Within ML-r²SCAN, CsPtTeO$_{6}$ in P312 is found to have a ΔE$_{f}$ of -1.03 eV atom⁻¹.

Within ML-HSE06, Ba10Sb3TeAsO24 in Cmmm is found to have a predicted energy gap of 3.74 eV.